Estimates for ideal, clean interfaces

According to ML-r2SCAN+rVV10, P63/mmc Cd(0001) on Fd-3m Ge(111) (remark: this method failed a lab check: work of separation) has a work of separation W_sep of 1.36 J/m².